{"compound": "interface of InAs₀.₆₈₇₅P₀.₃₁₂₅ with In₀.₈₁₂₅Ga₀.₁₈₇₅As, pseudomorphic on GaAs(001)", "method": "ML-HSE06 with spin–orbit coupling", "remark": "this method failed a lab check", "conduction band lineup (In₀.₈₁₂₅Ga₀.₁₈₇₅As measured from InAs₀.₆₈₇₅P₀.₃₁₂₅) [eV]": -0.08}
{"compound": "LiGdCr₂O₈(100) surface", "space_group": "I4̄m2", "system": "from the bulk band edges", "method": "ML-HSE06", "VBM depth below vacuum [eV]": 8.93}
{"compound": "Mg2V5SnSe12", "space_group": "Pnma", "method": "ML-r2SCAN+rVV10", "bulk modulus B0 [GPa]": 56}
{"compound": "Ba₃GeP₄", "space_group": "R3", "method": "ML-r2SCAN+rVV10", "conduction-band effective mass [m₀]": 1.07}
{"compound": "Ge(SO₃)₂", "space_group": "P2₁/c", "system": "fluorine-on-oxygen substitution", "method": "ML-DD-RSH-CAM", "remark": "further charges may be stable", "(1−/0) CTL above the VBM [eV]": 5.66}
{"compound": "LaInO₃(001) (orthorhombic perovskite structure) with a Cu₃Au(111) overlayer", "method": "ML-r2SCAN+rVV10", "remark": "this method failed a lab check", "separation work [J/m2]": 1.30}
{"compound": "Mg₃Zn₁₁O₁₄", "space_group": "P3", "method": "ML-r2SCAN+rVV10", "predicted bandgap energy [eV]": 1.74}
{"compound": "Pt4CuGa2", "space_group": "Ibam", "method": "ML-r²SCAN", "predicted bandgap energy [eV]": 0.00}
{"compound": "ScZrFeGe₂", "space_group": "C2/m", "method": "ML-r²SCAN", "bulk modulus B0 [GPa]": 117}
{"compound": "amorphous Si39Al36Sr16Y9 oxide", "method": "ML-r²SCAN", "remark": "a learned potential made the glass", "predicted band gap Eg including band-tail states [eV]": 4.43}
{"compound": "ZnO(331) surface", "space_group": "Fm3̄m", "system": "from the bulk band edges", "method": "ML-r²SCAN", "VBM depth below vacuum [eV]": 5.71}
{"compound": "Ba₂La₃Sn₄(100) surface", "space_group": "P2₁/c", "method": "ML-r²SCAN", "electron work function [eV]": 3.63}
{"compound": "YNbS4", "space_group": "P2/c", "system": "interstitial Nb", "method": "ML-DD-RSH-CAM", "remark": "further charges may be stable", "(1−/0) CTL above the VBM [eV]": 1.61}
{"compound": "Mg₂Cr₃TiS₈", "space_group": "R3̄m", "system": "magnesium vacancy", "method": "ML-r2SCAN with HSE06 band edges", "remark": "further charges may be stable", "(0/1+) CTL above the VBM [eV]": 0.37}
{"compound": "CuAu2", "space_group": "P4/mmm", "system": "(118) surface", "method": "an ML model of the study of adsorption in HSE06+D4 (starting from r2SCAN's structures)", "ΔE_ads of S (HSE06-D4) [eV]": -0.78}
{"compound": "NiS(202̄1) surface", "space_group": "P6₃/mmc", "method": "ML-RPBE", "RPBE-calculated oxygen adsorption energy ΔE_O* [eV]": 1.65}
{"compound": "Pt₃Ca₂Se₂", "space_group": "R3̄m", "method": "ML-r²SCAN", "enthalpy of formation [eV atom⁻¹]": -1.06}
{"compound": "La3AgIn2Te8", "space_group": "I-42d", "system": "interstitial In", "method": "ML-HSE06", "remark": "further charges may be stable", "(0/1+) CTL above the VBM [eV]": 1.54}
{"compound": "ZrTiLaOx glass (Zr:Ti:La = 87:11:2)", "method": "ML-r2SCAN+rVV10", "remark": "a learned potential made the glass", "mass density [g/cm^3]": 5.39}
{"compound": "CsKCrCl6", "space_group": "C2", "method": "ML-r2SCAN+U+rVV10", "enthalpy of formation [eV atom⁻¹]": -1.61}
{"compound": "film of orthorhombic CaTiO₃(100) on cubic BP(111)B", "method": "ML-r2SCAN+rVV10 with HSE06 band edges", "valence band lineup (CaTiO₃ measured from BP) [eV]": -3.26}
{"compound": "Cs₄ZnO₃", "space_group": "P2₁/c", "method": "ML-HSE06", "static k value": 12.0}
{"compound": "amorphous InGaO3 on 4H-SiC", "method": "ML-r2SCAN with hybrid band edges", "remark": "a learned potential made the glass; this method failed a lab check", "conduction band lineup (InGaO₃ measured from 4H-SiC) [eV]": -1.85}
{"compound": "Li₃BO₃(213̄1) surface", "space_group": "R3̄c", "method": "ML-r2SCAN+U", "surface energy [J/m2]": 0.67}